| Compound | Space group | Method | Valence-band spin-splitting coefficient α [eV Å] |
|---|---|---|---|
| Mg<sub>4</sub>LiP<sub>3</sub> | R-3m, no. 166 | ML-r²SCAN with spin–orbit coupling | 0.0000 |
| AlNa<sub>4</sub>Rb<sub>2</sub>BO<sub>6</sub> | P2<sub>1</sub>2<sub>1</sub>2, no. 18 | ML-r²SCAN with spin–orbit coupling | 0.0659 |
| BaPdF4 | Fddd | ML-r²SCAN with spin–orbit coupling | 0.0000 |
| Be<sub>6</sub>SiO<sub>8</sub> | Pmn2<sub>1</sub>, no. 31 | ML-r²SCAN with spin–orbit coupling | 0.0448 |
| IrHF<sub>6</sub> | C2/m, no. 12 | ML-r²SCAN with spin–orbit coupling | 0.0000 |
| AuNaF<sub>4</sub> | I4/mcm, no. 140 | ML-r²SCAN with spin–orbit coupling | 0.0000 |
| LaBa<sub>3</sub>P<sub>3</sub> | Pnma, no. 62 | ML-r²SCAN with spin–orbit coupling | 0.0000 |
| Be<sub>3</sub>CaO<sub>4</sub> | Pmn2<sub>1</sub>, no. 31 | ML-r²SCAN with spin–orbit coupling | 0.0586 |
| HgK<sub>2</sub>Cl<sub>4</sub> | I4/mmm, no. 139 | ML-r²SCAN with spin–orbit coupling | 0.0000 |
| Ba<sub>2</sub>K<sub>3</sub>SeBr<sub>9</sub> | I4/mmm, no. 139 | ML-r²SCAN with spin–orbit coupling | 0.0000 |
| Ge<sub>10</sub>H<sub>18</sub>N<sub>4</sub>O<sub>4</sub>S<sub>3</sub> | P-1, no. 2 | ML-r²SCAN with spin–orbit coupling | 0.0000 |
| Ca<sub>9</sub>Sr<sub>4</sub>Ba<sub>3</sub>Te<sub>16</sub> | Cmmm, no. 65 | ML-r²SCAN with spin–orbit coupling | 0.0000 |